Estimates for ideal, clean interfaces

ML-r2SCAN+rVV10 run on SiO2(110) [I-42d] with a CaIr2P2(10-10) [P3_221] overlayer finished: ideal work of separation (W_sep) = 1.73 J/m2
ML-r2SCAN+rVV10 run on Fm-3m NiSi2(111) on Pm-3m Ti3AlC(111) finished: ideal work of separation (W_sep) = 3.43 J/m2
ML-r2SCAN+rVV10 run on Ti2AlC(0001) [P6_3/mmc] with a TiTc(100) [Pm-3m] overlayer finished: ideal work of separation (W_sep) = 4.92 J/m2
ML-r2SCAN+rVV10 run on Ag3Sn(001) [Pmmn] with a Ni3C(01-12) [R-3c] overlayer finished: ideal work of separation (W_sep) = 2.83 J/m2
ML-r2SCAN+rVV10 run on Ba2In2O5(100) [Ima2] with a Ti6O(0001) [P-31c] overlayer (remark: this method failed a lab check: work of separation) finished: ideal work of separation (W_sep) = 4.24 J/m2
ML-r2SCAN+rVV10 run on P63/mmc AuSn(10-11) on Fm-3m Th(111) finished: ideal work of separation (W_sep) = 2.63 J/m2
ML-r2SCAN+rVV10 run on AlInN2(100) [Pmc2_1] [wurtzite (11-20)] with a CoSi2(110) [Fm-3m] overlayer (remark: this method failed a lab check: work of separation) finished: ideal work of separation (W_sep) = 2.29 J/m2
ML-r2SCAN+rVV10 run on Co2Al9(001) [P2_1/c] with a Ta(110) [Im-3m] overlayer finished: ideal work of separation (W_sep) = 4.2 J/m2
ML-r2SCAN+rVV10 run on Nd(0001) [P6_3/mmc] with a ZrSiSe(001) [P4/nmm] overlayer finished: ideal work of separation (W_sep) = 1.56 J/m2
ML-r2SCAN+rVV10 run on Li3P(0001) [P6_3/mmc] with a ZnS(10-10) [P6_3mc] overlayer finished: ideal work of separation (W_sep) = 0.78 J/m2
ML-r2SCAN+rVV10 run on AlP(110) [F-43m] with a ZnAs2(100) [P2_1/c] overlayer finished: ideal work of separation (W_sep) = 0.49 J/m2
ML-r2SCAN+rVV10 run on Fe(110) [Im-3m] with a ZrRu(100) [Pm-3m] overlayer finished: ideal work of separation (W_sep) = 4.26 J/m2
ML-r2SCAN+rVV10 run on F-43m ThNiSn(110) on P2/c MgWO4(010) finished: ideal work of separation (W_sep) = 0.85 J/m2
ML-r2SCAN+rVV10 run on Sr(111) on RuO2(101) (rutile structure) (remark: this method has passed no lab check, and failed one on pairs that react) finished: separation work = 2.8 J/m2
ML-r2SCAN+rVV10 run on Ir3Ge7(100) [Im-3m] with a Mo(100) [Im-3m] overlayer finished: ideal work of separation (W_sep) = 4.13 J/m2
ML-r2SCAN+rVV10 run on Fm-3m Ag(111) on P63/mmc SrCuAs(11-20) (remark: this method failed a lab check: work of separation) finished: ideal work of separation (W_sep) = 1.4 J/m2
ML-r2SCAN+rVV10 run on Pd(111) on a HfSi2(101) substrate (remark: this method has passed no lab check, and failed one on pairs that react) finished: separation work = 4.18 J/m2
ML-r2SCAN+rVV10 run on Pm-3m NbIr3(100) on Fm-3m La(111) finished: ideal work of separation (W_sep) = 4.22 J/m2
ML-r2SCAN+rVV10 run on C2/c Cu6Sn5(100) on P2/c MgWO4(110) (remark: this method failed a lab check: work of separation) finished: ideal work of separation (W_sep) = 0.58 J/m2
ML-r2SCAN+rVV10 run on NaCl(110) [Fm-3m] with a LaN(100) [Fm-3m] overlayer finished: ideal work of separation (W_sep) = 0.39 J/m2
ML-r2SCAN+rVV10 run on CuScO2(11-22) [P6_3/mmc] with a KTaO3(110) [Pm-3m] overlayer finished: ideal work of separation (W_sep) = 1.68 J/m2
ML-r2SCAN+rVV10 run on BeSe(100) [F-43m] with a NbC(100) [Fm-3m] overlayer (remark: this method failed a lab check: work of separation) finished: ideal work of separation (W_sep) = 1.19 J/m2
ML-r2SCAN+rVV10 run on Cd(0001) on a VSi-ended V3Si(001) substrate (remark: this method has passed no lab check, and failed one on pairs that react) finished: separation work = 2.07 J/m2
ML-r2SCAN+rVV10 run on Pd(111) on a BaF2(111) substrate (remark: this method failed a lab check: a work of adhesion's change between two substrates) finished: separation work = 0.65 J/m2
ML-r2SCAN+rVV10 run on YZn(111) [Pm-3m] with a Sb(0001) [R-3m] overlayer finished: ideal work of separation (W_sep) = 2.12 J/m2
ML-r2SCAN+rVV10 run on CaZrO3(100) [Pnma] with a HfGeTe4(010) [Cmc2_1] overlayer finished: ideal work of separation (W_sep) = 0.4 J/m2
ML-r2SCAN+rVV10 run on I41/amd TiO2(101) on P-3m1 HfS2(0001) finished: ideal work of separation (W_sep) = 0.27 J/m2
ML-r2SCAN+rVV10 run on RuSb2(010) [Pnnm] with a BaNiF6(11-20) [R-3m] overlayer finished: ideal work of separation (W_sep) = 1.29 J/m2
ML-r2SCAN+rVV10 run on Al2TiO5(010) [Cmcm] with a MgB2(10-10) [P6/mmm] overlayer (remark: this method failed a lab check: work of separation) finished: ideal work of separation (W_sep) = 2.18 J/m2
ML-r2SCAN+rVV10 run on Immm Nb3B4(001) on Pnma GaO2H(100) (remark: this method failed a lab check: work of separation) finished: ideal work of separation (W_sep) = 1.95 J/m2
ML-r2SCAN+rVV10 run on Ir(111) on LaScO3(100) (orthorhombic perovskite structure) (remark: this method failed a lab check: a work of adhesion's change between two substrates) finished: separation work = 1.62 J/m2
ML-r2SCAN+rVV10 run on NdGa2(10-11) [P6/mmm] with a Pt2Si(112) [I4/mmm] overlayer finished: ideal work of separation (W_sep) = 2.86 J/m2